# Estimates from a network trained on simulations (not simulated directly)

With ML-HSE06 + SOC, we obtain for In0.25Ga0.75As/GaAs0.875Sb0.125 on GaSb(001) (remark: this method failed a lab check) a hole barrier from the first layer into the second of -0.1 eV. Calculations on a dilute Ge solute in molybdenum (Mo) (space group Im-3m) with ML-r²SCAN yield a heat of solution from its element of 0.0 eV. Calculations on F_S in CdCu2SSe3Sn (space group Cm) with ML-r2SCAN with HSE06 band edges (remark: further charges may be stable) yield a transition level above valence band (0/-1) of 0.7 eV. With ML-r2SCAN+U and HSE06, we obtain for MnFe2O4 (space group Fd-3m) a static dielectric constant of 16. Calculations on KMgH3(100) [Pm-3m] on top of Hf(0001) [P6_3/mmc] with ML-r2SCAN+rVV10 (remark: this method failed a lab check) yield a work of separation of 1.5 J/m². Calculations on CaGe2 on ZnS(110) with ML-r²SCAN yield an interface energy of -1.0 J/m². With ML-r²SCAN, we obtain for Ga2HfMg (space group Pnma) a formation energy of -0.4 eV/atom. Calculations on the In0.25Al0.75As0.4375Sb0.5625/MgSe1−xTex (x = 0.75) interface grown on CdSe0.375Te0.625(110) with ML-HSE06 + SOC (remark: this method failed a lab check) yield an electron barrier from the first layer into the second of 0.6 eV. Calculations on Li(100) [Im-3m] on top of Ir3Si4(100) [Pnma] with ML-r2SCAN+rVV10 (remark: this method failed a lab check) yield a work of separation of 2.5 J/m². With ML-r2SCAN+rVV10, we obtain for C4H8ErNO8(001) surface (space group P2_1) (remark: 4f levels left out) an ionization potential of 6.8 eV. With ML-r2SCAN+rVV10, we obtain for AgMnSe2(011) surface (space group Cm) a work function of 5.6 eV. With ML-DD-RSH-CAM, we obtain for O vacancy in Ga2CrPuO8 (space group Cmmm) (remark: further charges may be stable) a transition level above valence band (+1/0) of 2.4 eV. With ML-r²SCAN, we obtain for Ge and Mn on each other's sites in BaGe2Mn2 (space group I4/mmm) (charge: 0) an energy to exchange two nearby atoms of 2.7 eV. Calculations on arsenic monoselenide (AsSe) (space group Pbcn) with ML-r2SCAN+D4 yield an estimated band gap of 0.5 eV. Calculations on the (51-2) surface of Mn3Al16Cr4Mo28W21 (space group Cm) with ML-r²SCAN yield a surface energy of 3.0 J/m2. With ML-r2SCAN+rVV10, we obtain for a-AlSiCaOx (Al:Si:Ca = 44:36:20) (remark: a learned potential made the glass) a density of 2.7 g/cm³.